Estimates for ideal, clean interfaces

surrogate r2SCAN+rVV10 run on Lu (10-10) on a PtTe2 (0001) substrate finished: W_sep = 2.2 J m⁻²
surrogate r2SCAN+rVV10 run on Hf3Si2 (100) on a Pt (111) substrate finished: W_sep = 5.59 J m⁻²
surrogate r2SCAN+rVV10 run on MoGe2 (100) on a Cu2ZnGeTe4 (001) substrate (remark: this method failed a lab check: work of separation) finished: W_sep = 1.43 J m⁻²
surrogate r2SCAN+rVV10 run on HfB2 (0001) on a BaCO3 (001) substrate (remark: this method failed a lab check: work of separation) finished: W_sep = 0.94 J m⁻²
surrogate r2SCAN+rVV10 run on ilmenite-structured ZnTiO3 (0001) with a Pt (001) overlayer (remark: this method failed a lab check: a work of adhesion's change between two substrates) finished: W_sep = 1.22 J m⁻²
surrogate r2SCAN+rVV10 run on Pm-3n Nb3Pt(110) on Pm-3m YMg(110) finished: W_sep = 3.47 J m⁻²
surrogate r2SCAN+rVV10 run on CuAl2-structured Ni2B (112) with a V (110) overlayer (remark: this method has passed no lab check, and failed one on pairs that react) finished: W_sep = 5.41 J m⁻²
surrogate r2SCAN+rVV10 run on BaSnF6 (10-10) on a hexagonal CdSe (11-20) substrate finished: W_sep = 0.36 J m⁻²
surrogate r2SCAN+rVV10 run on Cr2AlC (0001) on a Pd2Si (11-21) substrate finished: W_sep = 4.26 J m⁻²
surrogate r2SCAN+rVV10 run on P63/mmc Mg(10-11) on R32 Ni3Se2(10-11) finished: W_sep = 1.38 J m⁻²
surrogate r2SCAN+rVV10 run on Ir3Ge7 (100) on a SrS2 (112) substrate (remark: this method failed a lab check: work of separation) finished: W_sep = 1.05 J m⁻²
surrogate r2SCAN+rVV10 run on La(001) on Mg-ended KMgF3(001) (cubic perovskite structure) (remark: this method failed a lab check: a work of adhesion's change between two substrates) finished: W_sep = 0.53 J m⁻²